Machine-learning estimates, not calculations

surrogate HSE gives B on Si's site next to S on Si's site in diamond cubic Si (Fd-3m) a binding energy (positive if bound) for Fermi level in the middle of the gap of 0.77 eV.
ML-HSE predicts that the copper-lithium pair (Cu_{i}–Li_{i}) in 3C-SiC has a binding energy (positive if bound) for Fermi level at the valence band maximum of -0.13 eV.